Surrogate-model predictions

monoclinic ordered Hf0.5Zr0.5O2 in Pc, complex formed by Zr on the O site and interstitial Na, atomically ordered alloy
functional: ML-estimated HSE06
remark: shallow levels aren't counted
E(3+/+) - E_VBM: 3.48 eV

β-Ga2O3 in C2/m, W on Ga's site next to Zr on Ga's site
functional: surrogate HSE06
remark: shallow levels aren't counted
E(3+/2+) - E_VBM: 2.04 eV

α-quartz SiO2 in P3221, Mg on Si's site next to interstitial Cu
functional: ML-HSE06
remark: shallow levels aren't counted
E(+/0) - E_VBM: 2.43 eV

bixbyite yttria, complex formed by N at the O position and N at the O position
functional: ML-predicted HSE06
remark: shallow levels aren't counted
E(2+/+) - E_VBM: 2.39 eV

zircon-type hafnium orthosilicate, complex formed by Cl at the O position and interstitial F
functional: ML-predicted HSE06
remark: shallow levels aren't counted
E(0/2-) - E_VBM: 6.48 eV

4H-silicon carbide in P63mc, complex formed by Zn at the Si position and interstitial F
functional: ML-HSE06
remark: shallow levels aren't counted
E(0/-) - E_VBM: 0.75 eV

monoclinic hafnia, complex formed by C at the Hf position and Sn at the Hf position
functional: surrogate HSE06
remark: shallow levels aren't counted
E(4-/6-) - E_VBM: 5.47 eV

α-aluminum oxide, complex formed by Ag at the Al position and Hf at the Al position
functional: ML-estimated HSE06
remark: shallow levels aren't counted
E(2-/3-) - E_VBM: 7.9 eV

monoclinic ZrO2 in P21/c, Y on Zr's site next to interstitial N
functional: ML-HSE06
remark: shallow levels aren't counted
E(3+/2+) - E_VBM: 0.25 eV

β-silicon nitride, complex formed by Be at the Si position and interstitial H
functional: ML-predicted HSE06
remark: shallow levels aren't counted
E(-/3-) - E_VBM: 5.03 eV

GaN (gallium(III) nitride), complex formed by Li at the Ga position and interstitial Na
functional: ML-HSE06
remark: shallow levels aren't counted
E(+/0) - E_VBM: 0.1 eV

wurtzite AlN in P63mc, As on N's site next to Be on Al's site
functional: estimated HSE06
remark: shallow levels aren't counted
E(4+/3+) - E_VBM: 0.25 eV

2H-molybdenum disulphide in P63/mmc, complex formed by a vacancy on the S sublattice and interstitial Cl
functional: ML-estimated HSE06
remark: shallow levels aren't counted
E(+/0) - E_VBM: 0.15 eV

GaAs (gallium(III) arsenide), complex formed by Cl at the As position and interstitial Na
functional: surrogate HSE06
remark: shallow levels aren't counted
E(3+/+) - E_VBM: 0.57 eV

hexagonal lanthana, complex formed by La on the O site and interstitial C
functional: ML-predicted HSE06
remark: shallow levels aren't counted
E(+/-) - E_VBM: 3.64 eV

ZnO (zinc(II) oxide), complex formed by Li at the Zn position and Se at the O position
functional: ML-HSE06
remark: shallow levels aren't counted
E(3+/+) - E_VBM: 0.45 eV

argutite (germania), complex formed by Sb at the Ge position and Zn at the Ge position
functional: ML-HSE06
remark: shallow levels aren't counted
E(+/0) - E_VBM: 0.44 eV

orthorhombic Si2N2O (disilicon dinitride oxide) in Cmc21, complex formed by Cl at the O position and Y at the Si position
functional: estimated HSE06
remark: shallow levels aren't counted
E(0/2-) - E_VBM: 5.29 eV

ZnSe (zinc(II) selenide), complex formed by Fe at the Zn position and Ti at the Zn position
functional: estimated HSE06
remark: shallow levels aren't counted
E(2+/+) - E_VBM: 0.97 eV

zincblende zinc sulphide in F-43m, complex formed by Ga at the Zn position and interstitial F
functional: surrogate HSE06
remark: shallow levels aren't counted
E(+/0) - E_VBM: 0.01 eV